potassium metagallate (R32, rhombohedral) by ML-r2SCAN → volume 15.9 Å³/atom
NdHf₂Zn₂₁NiAg₆ (P4/nmm, tetragonal) by ML-r2SCAN → volume 15.6 Å³/atom
La₈InAg₆B₄Pd₁₄ (I4mm, tetragonal) by ML-r2SCAN → volume 19.4 Å³/atom
W2Ga5 (Cmmm) by ML-r2SCANh → volume 15.8 Å³/atom